Estimated by a model fitted to DFT

[ML-estimated r2SCAN+rVV10] Ti₃Al(0001) [P6₃/mmc] grown on ThRh₃(111) [Pm3̄m]: work of separation = 4.75 J/m^2
[ML-estimated r2SCAN+rVV10] P42/mnm Ti2N(111) on R-3m KLuS2(10-14) (remark: this method failed a lab check: work of separation): work of separation = 1.16 J/m^2
[ML-estimated r2SCAN+rVV10] Ti₃AlC(100) [Pm3̄m] grown on InGaP₂(001) [P4̄m2] [zincblende (100)] (remark: this method failed a lab check: work of separation): work of separation = 2.76 J/m^2
[ML-estimated r2SCAN+rVV10] P63/m Sr3GaN3(0001) on Pc Ag2ZnSiS4(010): work of separation = 0.93 J/m^2
[ML-estimated r2SCAN+rVV10] Ta₂Ni(110) [I4/mcm] grown on CaAgP(101̄0) [P6̄2m] (remark: this method failed a lab check: work of separation): work of separation = 3.1 J/m^2
[ML-estimated r2SCAN+rVV10] Ni₃Si(100) [Pm3̄m] grown on Pt₂B(0001) [P6₃/mmc]: work of separation = 4.57 J/m^2
[ML-estimated r2SCAN+rVV10] TmIn₃(100) [Pm3̄m] grown on LiF(100) [Fm3̄m] (remark: this method failed a lab check: work of separation): work of separation = 0.47 J/m^2
[ML-estimated r2SCAN+rVV10] Pd(111) on YF3(001) (β-YF3 structure) (remark: this method failed a lab check: a work of adhesion's change between two substrates): work of separation = 0.72 J/m^2
[ML-estimated r2SCAN+rVV10] Nb₃Si₂(100) [P4/mbm] grown on BaAg₂(011) [Imma]: work of separation = 1.78 J/m^2
[ML-estimated r2SCAN+rVV10] LaMg(100) [Pm3̄m] grown on TaN(112̄0) [P6̄m2]: work of separation = 2.85 J/m^2
[ML-estimated r2SCAN+rVV10] PaN(100) [Fm3̄m] grown on TiO₂(101) [I4₁/amd] (remark: this method failed a lab check: work of separation): work of separation = 2.31 J/m^2
[ML-estimated r2SCAN+rVV10] Pt(100) [Fm3̄m] grown on LaRu₂(111) [Fd3̄m]: work of separation = 4.01 J/m^2
[ML-estimated r2SCAN+rVV10] CaO(100) [Fm3̄m] grown on GaF₃(101̄4) [R3̄c]: work of separation = 0.7 J/m^2
[ML-estimated r2SCAN+rVV10] AgYTe₂(001) [P4̄2₁m] grown on Ag₂SiO₃(001) [P2₁2₁2₁]: work of separation = 1.31 J/m^2
[ML-estimated r2SCAN+rVV10] HfO₂(001) [P4₂/nmc] grown on CuI(112̄0) [P6₃mc]: work of separation = 0.38 J/m^2
[ML-estimated r2SCAN+rVV10] ZnGa₂O₄(100) [Fd3̄m] grown on SrHCl(001) [P4/nmm]: work of separation = 1.04 J/m^2